La2Zr12Ge2IrRu [I4/mmm] / ML-r2SCAN / bulk modulus: 96 GPa